Surrogate-model predictions

crystal & symmetry & system & functional & result \\
\hline
hafnium dioxide (HfO2) & Pca21 & complex formed by a N-on-O substitution and an I-on-O substitution & ML-HSE06 & complex binding energy (Fermi level at the host's own trapped hole's level, positive = bound) -1.81 eV \\
C & Fd-3m & Cd on C's site next to interstitial H & surrogate HSE06 & complex binding energy (Cd_C (q = -1) + H_i (q = 0) → (Cd_C-H_i) (q = -1), positive = bound) 3.41 eV \\
IGZO (InGaZnO4) & P2/m & complex formed by a native In interstitial and an O monovacancy, long-range-ordered alloy & estimated HSE06 & complex binding energy (V_O (q = 0) + In_i (q = +1) → (V_O-In_i) (q = +1), positive = bound) 1.36 eV \\
monoclinic zirconium oxide & - & complex formed by interstitial K and a Nb-on-Zr substitution & ML-HSE06 & complex binding energy (Nb_Zr (q = +1) + K_i (q = +1) → (Nb_Zr-K_i) (q = +2), positive = bound) -0.02 eV \\
diamond cubic silicon & Fd-3m & complex formed by interstitial Fe and interstitial Cr & ML-estimated HSE06 & complex binding energy (Fermi level in the middle of the gap, positive = bound) 0.28 eV \\
wurtzite AlN & P63mc & interstitial Cr next to interstitial Fe & estimated HSE06 & complex binding energy (Cr_i (q = +1) + Fe_i (q = +1) → (Cr_i-Fe_i) (q = +2), positive = bound) 0.09 eV \\
3C-silicon carbide & F-43m & complex formed by a Sn-on-C substitution and a Co-on-C substitution & ML-predicted HSE06 & complex binding energy (Co_C (q = 0) + Sn_C (q = 0) → (Co_C-Sn_C) (q = 0), positive = bound) 0.31 eV \\
HZO (HfZrO4) & Pc & complex formed by interstitial Be and a Na-on-Hf substitution, long-range-ordered alloy & ML-HSE06 & complex binding energy (Na_Hf (q = -3) + Be_i (q = +2) → (Na_Hf-Be_i) (q = -1), positive = bound) 1.86 eV \\